We used a machine-learned model to estimate what the named method would give for every value below; these are not calculations or measurements. Some random noise has been added.

Here the pair stabilization energy (energy saved by combining two neutral defects into a neutral complex) for the 1NN complex of Zr at an interstitial site with one O atom in an interstitial position in SiGe is given by ML-estimated HSE06 as about 0.6 eV.
The work of separation (relaxed, with the impurity staying on whichever surface gives the lower energy) for Pb(001) on anti-rutile-type Ti2N(111) with 2.1e14 atoms/cm² of N where the two meet (remark: not checked against measurements), according to ML-estimated r2SCAN, is about 0.3 J/m2.
The ML-estimated HSE06 functional places the complex binding energy (sum of the two neutral formation energies minus that of the neutral pair) for the 1NN complex of one Sb atom in place of a host As atom with Ta substituting for Ga in GaAs (F-43m) at 0.1 eV.
As for Se occupying one Si site at the interface between Ga (α-gallium) and SiGe(110) (remark: an idealized interface), the solute segregation energy (energy with the dopant at its preferred interface site less that with it in the semiconductor) with ML-estimated r2SCAN comes out at about -2.3 eV.
Property: relaxed work of adhesion; system: the Cu3Au(111)/TiSi2(111) (C49 structure) interface after the addition of 1.1e15 atoms/cm² of S (remark: not checked against measurements); ML-estimated r2SCAN value: 0.4 J/m2.
For the Au(111)/OsO2(110) (rutile structure) interface after the addition of 12.8 atoms of S per square nanometre (remark: this method has passed no lab check, and failed one on pairs that react), ML-estimated r2SCAN+rVV10 gives the work of separation (relaxed, with the impurity staying on whichever surface gives the lower energy) as about 1.0 J/m2.
ML-estimated r2SCAN | the Rh(001)/fluorite-type ThO2(111) interface after the addition of 7.4 N atoms per square nanometre (remark: not checked against measurements) | work of adhesion (energy per area to part the interface into relaxed surfaces, leaving the impurity where the energy is lower) | 0.57 J/m²
The predicted pair binding energy for substitutional Mg on the Te site next to a vacant Te site in monolayer MoTe2 (remark: all defects neutral), using ML-estimated HSE06, is 0.8 eV.
We consider interstitial Zr and Zr on the Sn sublattice on neighbouring sites in SnO2 (P42/mnm), for which the ML-estimated HSE06 pair binding strength (energy by which the neutral pair lies below its separate neutral constituents) is 0.7 eV.
